Machine-learning estimates, not calculations

Calculations on a single Ga vacancy paired with Ba at a site normally held by Ga at nearest-neighbour distance in wurtzite GaN (P63mc) with ML-estimated HSE06 (remark: shallow levels aren't counted) yield a transition level above valence band (+1/0) of 0.85 eV.
With ML-HSE06, we obtain for In on Ga's site next to Sr on Ga's site in zinc-blende GaP (F-43m) (remark: shallow levels aren't counted) a 0/-1 level, VBM-referenced of 0.29 eV.